La₂KPS₂ (P6₃/mmc) by ML-r²SCAN → clamped-ion permittivity ε∞ computed with the r2SCAN functional 6.52
Rb₂Cu₂SnTe₄ (C2/c) by ML-r²SCAN → high-frequency relative permittivity 8.3
Cs₂HgSnSe₄ (C2/c) by ML-r²SCAN → clamped-ion permittivity ε∞ computed with the r2SCAN functional 5.19
MnSO₄ (Pnma) by ML-HSE → high-frequency relative permittivity 2.73
Bi₃Te₅Br₃Cl₁₉ (Pbcn) by ML-r²SCAN → high-frequency relative permittivity 4.89
Sr₈GdZr₈PO₂₆ (I4₁/a) by ML-r²SCAN → clamped-ion permittivity ε∞ computed with the r2SCAN functional 4.57
Ba₉LaHf₃ZnPO₁₆ (P1) by ML-r²SCAN → clamped-ion permittivity ε∞ computed with the r2SCAN functional 4.39
TlNbSi₂O₇ (P2) by ML-r²SCAN → high-frequency relative permittivity 3.63